Crystal & Symmetry & Case & Method & Remark & Result \\
\hline
CaAl$_2$O$_4$ & Ama2 & - & ML-r2SCAN meta-GGA & - & ΔE$_f$ -3.29 eV per atom \\
Zr$_2$Mn$_3$Fe & C2 & - & ML-r2SCAN meta-GGA & - & resistivity ρ at 300 K 107 μΩ·cm \\
HfPd3C4 & R-3m & - & ML-r2SCAN+rVV10, quasi-harmonic to first order & - & mean linear thermal expansion coefficient at room temperature from r2SCAN 7.7 ppm/K \\
a-Sn–In–Al–Zn–O (19.9 at.% Sn, 8.5 at.% In, 4.8 at.% Al, 3.7 at.% Zn and 63.2 at.% O) & - & - & ML-r2SCAN with HSE06's shift & a learned potential made the glass; this method failed a lab check & predicted Tauc bandgap E$_g$ 2.37 eV \\
amorphous Fe65Ti12Si13B10 & - & - & ML-r2SCAN meta-GGA & a learned potential made the glass; the modulus is about 15% above a fully relaxed glass's & modulus of elasticity in tension 154 GPa \\
CsKY$_2$As$_2$P$_2$O$_{14}$ & Cmcm & - & ML-r2SCAN meta-GGA & - & low-frequency dielectric constant 7.8 \\
Zn(0001) on LaInO$_3$(100) & - & - & ML-r2SCAN+rVV10 with HSE06 band edges & - & φ$_{Bn}$ 1.27 eV \\
(001)-oriented MgPr$_3$Zn$_4$ surface & I4/mmm & - & an ML model of the study of adsorption in HSE06 (starting from r2SCAN's structures) & - & energy of nitrogen adsorption with the Heyd–Scuseria–Ernzerhof (HSE06) functional -1.42 eV \\
NbB/InAlP$_2$(001) contact & - & - & ML-r2SCAN with HSE06 band edges & this method failed a lab check & φ$_{Bn}$ 1.11 eV \\
ScMoSbO6 & Pna21 & Sc and Mo on each other's sites, charge: 0 & ML-r2SCAN meta-GGA & - & formation energy of a pair of neighbouring anti-site defects 1.07 eV \\
Zr$_2$Ru$_4$SnGe & R$\bar{3}$m & - & ML-r2SCAN meta-GGA & - & compression modulus 217 GPa \\
film of rhombohedral Sb$_2$Te$_2$Se(0001) on cubic MgSe(100) & - & - & ML-r2SCAN+rVV10 with HSE06 band edges & - & valence band offset E$_v$(Sb$_2$Te$_2$Se) − E$_v$(MgSe) 0.65 eV \\
tetragonal Ga$_2$AsP(100) [zincblende (110)] covered by orthorhombic PdSi(111) & - & - & ML-r2SCAN+rVV10 & this method failed a lab check & separation work 1.56 J/m^2 \\
Y$_2$MnO$_4$(PO$_4$) & P2$_1$ & - & ML-r2SCAN+U & - & hole eff. mass 8.9 m₀ \\
BaSnGeO5 & Cm & - & ML-r2SCANh & - & low-frequency dielectric constant 11.0 \\
ordered Mg$_{0.25}$Cd$_{0.75}$O & P$\bar{4}$3m & point defect $\mathrm{Nb_{Mg}}$ & ML-HSE06 hybrid DFT & further charges may be stable & (+/0) defect level above the top of the valence band 2.03 eV \\
LaAl$_6$Si$_3$Ag$_6$Ge$_4$ & C2/m & - & ML-r2SCAN meta-GGA & - & ħω_p 3.52 eV \\
LaScRuGe$_2$ & I$\bar{4}$m2 & - & ML-r2SCAN meta-GGA & - & ħω_p 2.85 eV \\
(12$\bar{1}$)-oriented ZrP$_2$O$_7$ surface & P2$_1$/c & - & ML-r2SCAN meta-GGA & - & VBM depth below vacuum 7.82 eV \\
AgZn$_2$AlTe$_4$ & I$\bar{4}$2m & point defect $\mathrm{V_{Zn}}$, under the most favorable growth conditions for the defect & ML-r2SCAN+rVV10 with HSE06 band edges & further charges may be stable & formation energy with the Fermi level at midgap 0.20 eV \\
Ir$_4$Os$_4$CN & P$\bar{6}$m2 & - & ML-GGA-PBEsol & - & predicted energy gap 0.00 eV \\
tetragonal NbPd$_3$(001)/tetragonal CaHCl(001), lattice match 2 & - & - & ML-r2SCAN+rVV10 with HSE06 band edges & this method failed a lab check & φ$_{Bn}$ 1.44 eV \\
SrWO$_4$ & P4/nbm & point defect $\mathrm{Cl_{O}}$ & ML-HSE06 hybrid DFT & further charges may be stable & acceptor ionization energy (0/-) 4.95 eV \\
(110)-oriented Cu$_4$ZrTe$_4$ surface & P$\bar{1}$ & - & ML-r2SCAN meta-GGA & - & VBM depth below vacuum 4.86 eV \\